Approximate values: calculated results with some random noise added.

The approximate HSE06 + SOC number for the valence-band edge of In0.4375Ga0.5625As0.25P0.75 above that of In0.3125Ga0.6875As of In0.4375Ga0.5625As0.25P0.75/InGaAs (In content 31.25%) on a (001) InP substrate is about -0.26 eV.
When In0.3125Ga0.6875Sb/Hg0.0625Mg0.9375Se on InAs(110) is treated with approximate HSE06 + SOC, the valence-band edge of In0.3125Ga0.6875Sb above that of Hg0.0625Mg0.9375Se is about 2.58 eV.
If approximate HSE06 + SOC is used for MgSeTe (Te content 87.5%)/HgCdTe (Hg content 62.5%) on a (001) CdTe substrate, the resulting valence-band edge of MgSe0.125Te0.875 above that of Hg0.625Cd0.375Te is about -0.75 eV.
Approximate HSE06 + SOC predicts the valence-band edge of AlN above that of Al0.5Ga0.5N for AlN/AlGaN (Al content 50%) on a (0001) Al0.6875Ga0.3125N substrate (remark: this method failed a lab check: barrier for holes) to be about -0.30 eV.
For ZnSe0.9375Te0.0625/AlAs on Ge(110), the valence-band edge of ZnSe0.9375Te0.0625 above that of AlAs expected from approximate HSE06 + SOC is -0.56 eV.
The entry for GaN/AlGaN (Al content 50%) on a (10−10) ZnO substrate (remark: this method failed a lab check: barrier for holes) records the approximate HSE06 + SOC valence-band edge of GaN above that of Al0.5Ga0.5N as 0.07 eV.
For the valence-band edge of β-Al0.75In0.25GaO3 above that of β-Al0.75In0.5Ga0.75O3 for β-Al0.75In0.25GaO3/β-Al0.75In0.5Ga0.75O3 on β-Ga2O3(001) (remark: this method failed a lab check: barrier for holes), the approximate dielectric-dependent hybrid + SOC value is about -0.2 eV.
The valence-band edge of In0.6875Al0.3125Sb above that of In0.6875Ga0.3125Sb obtained with approximate HSE06 + SOC for InAlSb (In content 68.75%)/InGaSb (In content 68.75%) on a (001) In0.875Ga0.125Sb substrate (remark: a layer has next to no gap) is -0.2 eV.
If approximate HSE06 + SOC is used for InGaAs (In content 12.5%)/GaAs on a (001) In0.6875Al0.3125P substrate, the resulting valence-band edge of In0.125Ga0.875As above that of GaAs is about 0.0 eV.
Estimated valence-band edge of Si0.90625Sn0.09375 above that of Si0.0625Ge0.9375 for SiSn (Sn content 9.375%)/SiGe (Ge content 93.75%) on a (001) Ge substrate (approximate HSE06 + SOC): -0.2 eV.
For AlAs/GaAs on a (110) AlAs substrate, the approximate HSE06 + SOC valence-band edge of AlAs above that of GaAs is -0.76 eV.
The valence-band edge of In0.5625Ga0.4375As above that of GaAs0.6875Sb0.3125 obtained with approximate HSE06 + SOC for InGaAs (In content 56.25%)/GaAsSb (Sb content 31.25%) on a (001) InP substrate is -0.31 eV.
In the approximate HSE06 + SOC description of InGaAs (In content 56.25%)/InAlAs (In content 68.75%) on a (001) InP substrate, the valence-band edge of In0.5625Ga0.4375As above that of In0.6875Al0.3125As is 0.2 eV.
Going by approximate HSE06 + SOC, the valence-band edge of GaAs above that of GaP0.6875Sb0.3125 for GaAs/GaPSb (Sb content 31.25%) on a (001) GaAs substrate should be about -0.03 eV.
